Surrogate-model predictions

Si in Fd-3m, Cr in interstitial configuration in charge state 0, diamond-cubic; ML-r2SCAN; migration enthalpy: 1.01 eV
SiC in F-43m, -2 state of Bi_C bound to a nearest-neighbour C vacancy, 3C; ML-estimated r2SCAN; hopping barrier for long-range diffusion: 4.84 eV
rhombohedral LiTaO3, -1 state of N_O–V_O pair; ML-predicted r2SCAN; energy barrier for diffusion (excluding formation): 3.24 eV
In2O3, Fe(i) with charge +1, bixbyite; ML-estimated r2SCAN; long-range migration barrier: 0.61 eV
BN in P63/mmc, chlorine hopping via vacancies, hexagonal, on N's site, paired with a vacancy of N, charge +1; ML-predicted HSE06; kinetic barrier to long-range diffusion: 5.91 eV
hafnon, HfSiO4, diffusing Mn interstitials [+3]; ML-r2SCAN; diffusion barrier: 0.65 eV
wurtzite BeO, interstitial In [+3]; estimated r2SCAN; migration barrier: 1.81 eV
AlAs in F-43m, migration of interstitial palladium, zinc-blende, charge 0; ML-estimated r2SCAN; diffusion barrier: 0.41 eV
InP, 0 state of Pt(i), zinc-blende; ML-HSE06; diffusion barrier: 0.74 eV
Ga2O3 in C2/m, Ni_int with charge 0, β-phase; ML-r2SCAN; kinetic barrier to long-range diffusion: 0.37 eV
Y3Al5O12, Pd(i) carrying total charge +1, garnet; ML-estimated r2SCAN; kinetic barrier to long-range diffusion: 0.54 eV
ZrO2 in P42/nmc, interstitial Pt diffusion, tetragonal, charge +2; ML-estimated HSE06; hopping barrier for long-range diffusion: 2.31 eV